# A fitted model's guesses for real and hypothetical materials (not first-principles results)

In₂O₄ (space group C2/m, No. 12) was studied in ML-r2SCAN meta-GGA (remark: without LO-TO splitting), where its highest Γ-point phonon frequency equals 900 cm-1.